Output of a DFT surrogate for possibly hypothetical materials (not simulated directly).

ML-HSE run on monoclinic SrB₄O₇ (C2/c), neutral V_O finished: change in total supercell magnetisation on introducing a vacancy = 0.000 μB
ML-r2SCAN+rVV10 run on Cd(0001)–scheelite-structured LiYF₄(112) interface (remark: this method failed a lab check) finished: effective work of adhesion min(W_sep, 2γ_metal) = 0.306 J m-2